Neural-network predictions for possibly hypothetical materials (not calculations)

ML-r²SCAN run on La1 O1 Sn1 [R-3m, No. 166], (01-15) surface plane finished: WF = 3.25 eV
ML-r2SCAN with HSE06 band edges run on LaC2/β-Ga2O3 (010) Schottky junction (remark: this method failed a lab check) finished: Schottky barrier to the conduction band = 0.20 eV
ML-r2SCAN+rVV10 run on Ba(110) on Al-ended Ta2AlC(0001) (211 MAX structure) (remark: this method failed a lab check) finished: ideal work of separation (W_sep) = 1.68 J m⁻²
ML-r2SCAN with HSE06 band edges run on La5Si3/O-terminated diamond (111) Schottky junction (remark: this method failed a lab check) finished: Schottky barrier to the conduction band = 3.84 eV
ML-HSEsol run on Ag4 Ge1 S4 Se2 Si1 [P-42m, No. 111] finished: estimated electronic band gap = 1.57 eV
ML-r2SCAN+rVV10 run on melt-quenched amorphous Si0.96Ca0.04O1.084N0.584 (remark: a learned potential made the glass) finished: modulus of elasticity in tension = 124 GPa
ML-HSE run on Au2 Ca1 F8 [P-1, No. 2], (100) surface plane, from the bulk band edges finished: VBM depth below vacuum = 10.20 eV
ML-r²SCAN run on SrBr2 [Fm-3m], (111) surface finished: VBM depth below vacuum = 7.21 eV
ML-r2SCAN+rVV10 run on melt-quenched amorphous Ti42Te44Se14 (remark: a learned potential made the glass) finished: volumetric mass density = 5.15 g/cm^3
ML-r2SCAN+rVV10 run on Cl1 I3 V4 [Cmmm, No. 65] finished: average electron effective mass = 2.10 m_0
ML-r²SCAN run on Au2 Ca1 Pd5 [I4/mmm, No. 139] finished: compression modulus = 138 GPa
ML-r2SCAN+rVV10 run on Au1 Ba1 Bi1 [P6_3/mmc, No. 194], V_Bi^{×}, Bi-rich regime finished: ΔEf = 2.56 eV
ML-r²SCAN run on Au1 B2 Nb2 [P4/mbm, No. 127], (211) surface plane finished: surface energy = 2.36 J m⁻²
ML-r2SCAN+rVV10 run on BL LiCSeO3F3 (remark: this method failed a lab check) finished: interfacial work of separation = 0.161 J m⁻²
ML-r²SCAN run on Cu2 O4 Si1 [I4_1/amd, No. 141] finished: mh* = 5.0 m_0
ML-r2SCAN with HSE06 band edges run on C2 Si1 Th1 [P2_12_12_1, No. 19], N_C, in the growth regime where the defect forms most readily (remark: further charges may be stable) finished: formation energy (EF = Eg/2) = -0.16 eV